Estimates, from a fitted model

Each compound, then its ML-estimated specific electrical resistance [μΩ·cm]
TiSn4: 33
Y0.73Pr0.27Si2Pd2 (I4/mmm): 30
ScNi9Ir3: 32
YGe6Ru4: 250
NbCo2P: 130